Rough figures, taken from calculations and perturbed at random

approximate HSE06 run on monoclinic HfO2, S_O-Si_Hf pair (remark: the host may rearrange around S_O–Si_Hf(+8); S_O–Si_Hf(+8) may not be converged; S_O–Si_Hf(+4) has rearranged away from the named sites; a level of S_O–Si_Hf may be missing) finished: ε(+8/+4) referenced to the valence band edge = 0.45 eV